Machine-learning estimates, not calculations

Si2N2O in Cmc21, Sn-on-Si substitution next to a single N atom replacing O | ML-estimated HSE06 | binding energy when E_F lies at the conduction band's bottom -1.12 eV
CuAu-I ordered InGaAs2 in P-4m2, Si_Ga-Co_i complex, an ordered alloy | ML-estimated HSE06 | binding energy with the Fermi level at the conduction band's bottom -0.34 eV
ZrSiO4 in I41/amd, V_Si vacancy paired with a vacant zirconium site | estimated HSE06 | binding energy (positive if they attract) (v_Si(0) + v_Zr(-4) → v_Si–v_Zr(-4)) 1.09 eV
tetragonal SrTiO3, substitutional Mo on the Ti sublattice paired with Si replacing a Ti atom | ML-predicted HSE06 | E_B (neutral) -0.12 eV
α-Al2O3 in R-3c, Fe_Al-O_i pair | surrogate HSE06 | binding energy at E_F = mid-gap 0.63 eV
hafnon, HfSiO4, complex of a single Hf vacancy and the V_Hf defect at nearest-neighbour separation | ML-predicted HSE06 | pair binding energy at total charge 0 1.8 eV
alpha-quartz SiO2 in P3221, Re occupying one Si site adjacent to the Sn_Si substitutional defect | ML-predicted HSE06 | complex binding energy for total charge -2 0.01 eV
fluorite CaF2, Al_Ca-O_F complex | estimated HSE06 | association energy for Al_Ca(+1) + O_F(+1) → Al_Ca–O_F(+2) 0.2 eV
HfZrO4 in Pc, single B atom replacing Hf as a nearest neighbour of a single Zr vacancy, an ordered alloy | ML-estimated HSE06 | binding energy (positive if they attract) (B_Hf(-1) + v_Zr(0) → B_Hf–v_Zr(-1)) 1.05 eV
bixbyite In2O3, Cl_O-Mo_In pair | estimated HSE06 | binding energy (positive if they attract) (between neutral defects) -0.46 eV
rhombohedral LaAlO3, F on O's site next to S on O's site | ML-predicted HSE06 | binding energy (positive if they attract) (F_O(+1) + S_O(+2) → F_O–S_O(+3)) -0.04 eV
beta-Si3N4 in P63/m, substitutional Sc on the Si site in the first coordination shell of the Ge-on-Si substitution | ML-predicted HSE06 | pair binding energy at total charge -3 -0.68 eV
diamond cubic Si in Fd-3m, N on Si's site next to interstitial vanadium (V, which isn't a vacancy) | ML-predicted HSE | complex binding energy for neutral defects (> 0 is attractive) 2.32 eV
hexagonal La2O3, Fe on La's site next to Ta on La's site | ML-estimated HSE06 | binding energy of the complex formed via Fe_La(+1) + Ta_La(+2) → Fe_La–Ta_La(+3) 0.24 eV
w-AlN, Cd substituting for Al next to a N interstitial | ML-predicted HSE06 | complex binding energy for total charge 0 0.9 eV
beta-Ga2O3 in C2/m, Be on Ga's site next to Sb on Ga's site | ML-HSE06 | fixed-charge binding energy (q = -1) 0.27 eV